Approximate values from a learned model for possibly hypothetical materials

We ran ML-r2SCAN+rVV10 on amorphous TiO2-BaO (molar ratio 52:48) (remark: a learned potential made the glass) and found that its Young's modulus is 60 GPa. We ran ML-DFT (r2SCAN) on thallium in titanium at 400 K and found that its free energy change per solute atom on segregation from the bulk to grain boundaries is -0.4 eV. We ran ML-DFT (r2SCAN) on O4Sr3Zn2 (#12) and found that its formation enthalpy is -2.3 eV per atom. We ran ML-r2SCAN+rVV10 with HSE06 band edges on BaCl2(100) (Pnma) on top of Na3P(0001) (P63/mmc) and found that its valence band offset ΔEv (positive if lower in Na3P) is -4.5 eV. When FeGa3 (#136) is calculated with ML-DFT (r2SCAN), the orientation-averaged linear expansion coefficient α(300 K) is 9 ppm/K. We ran ML-r2SCAN+rVV10 on I-42m Ag2ZnSnS4(103) on I4/mmm TiAl3(001) (remark: this method failed a lab check) and found that its W_sep is 2.5 J m⁻². When Ca2Li3Se6U (#12) is calculated with ML-DFT (r2SCAN), the static dielectric constant κ is 18. When O4Pu5 (#12) is calculated with ML-DFT (r2SCAN), the orientation-averaged linear expansion coefficient α(300 K) is 11 ppm/K. We ran ML-r2SCAN+U on Cl4RaTc (#15) and found that its estimated bandgap is 1.9 eV. When amorphous Ta2O5-Nb2O5-ZrO2 (molar ratio 62.8:14.2:23) is calculated with ML-DFT (r2SCAN) (remark: a learned potential made the glass), the low-frequency dielectric constant is 20. When Au8CoCu7Te8 (#25) is calculated with ML-DFT (r2SCAN), the formation enthalpy is 0.0 eV per atom. When Te5H10N2O (Cc) is calculated with ML-r2SCAN+rVV10, the shear elastic modulus is 7 GPa. When C16H8F4Nb2 (C2/c) is calculated with ML-r2SCAN+rVV10, the average electron effective mass is 5 m_0. When As4Hf2Na4O22Zr5 (#8) is calculated with ML-hybrid DFT (HSE06), the estimated bandgap is 4.5 eV. When Hg2P4SiSn (#121) is calculated with ML-hybrid DFT (HSE06), the estimated bandgap is 0.6 eV. When a rhenium dopant on a titanium site (ReTi) in Ba3S5Ti (#140) is calculated with ML-hybrid DFT (HSE06) (remark: further charges may be stable), the E(0/-) - E_VBM is 1.8 eV. We ran ML-hybrid DFT (HSE06) on amorphous Ta2O5-SiO2-TiO2-SrO (molar ratio 30.7:39.2:19.6:10.5) (remark: a learned potential made the glass) and found that its estimated band gap including tail states is 4.6 eV. We ran ML-hybrid DFT (HSE06) on substitutional bromine (BrSe) in Se (#152) (remark: further charges may be stable) and found that its E(0/-) - E_VBM is 0.9 eV. When N on O's site in Mg2TiO4 (P4122) is calculated with ML-hybrid DFT (HSE06) (remark: further charges may be stable), the E(+/0) - E_VBM is 1.8 eV. We ran ML-r2SCAN with HSE06's shift on amorphous S37Sb32Ge23Se8 (remark: a learned potential made the glass; this method failed a lab check) and found that its estimated optical band gap (Tauc) is 0.8 eV. We ran ML-HSE06 with spin–orbit coupling on LiCa2Ga4Ag3Hg6Se16 (I-4) and found that its hole effective mass mh* is 1.2 m_0. We ran ML-DFT (r2SCAN) on a pair of Mn_Si and Si_Mn antisite defects in ErMnSi2 (#63) (charge: 0) and found that its energy cost of swapping two nearby atoms is 1.8 eV. We ran ML-hybrid DFT (HSE06) on Al5Co10La3Si9 (#15) and found that its estimated bandgap is 0.0 eV. We ran ML-DFT (r2SCAN) on O3Pt2Zn (#119) (remark: without LO-TO splitting) and found that its highest phonon wavenumber at q = 0 (without LO–TO splitting) is 663 cm^-1. When amorphous Si0.65Ti0.35O1.15N0.57 is calculated with ML-DFT (r2SCAN) (remark: a learned potential made the glass), the estimated band gap including tail states is 2.0 eV. When Pd(C2H8N2)(C2S4) (C2/m) is calculated with ML-r2SCAN+rVV10 and HSE06, the static dielectric constant κ is 5.5. We ran ML-DFT (r2SCAN) on amorphous Al2O3 with a crystalline Ti3HfN4 metal gate (remark: a learned potential made the glass) and found that its rigid work of separation is 1.4 J m⁻². When Li(110) bonded to WB(110) is calculated with ML-r2SCAN+rVV10 (remark: this method failed a lab check), the W_sep is 2.4 J m⁻². We ran ML-r2SCAN, from the Fermi surface on MnNb (#221) and found that its ⟨ωp⟩ is 5.0 eV. When Pt3AlSi5 (Imm2) is calculated with ML-DFT (r2SCAN), the estimated bandgap is 0.0 eV. When AsI3Se24 (#160) is calculated with ML-r2SCAN+rVV10, the hole effective mass mh* is 2.0 m_0. When Se(10-10) (P3121) on top of ThRh3(111) (Pm-3m) is calculated with ML-r2SCAN+rVV10 (remark: this method failed a lab check), the W_sep is 2.7 J m⁻².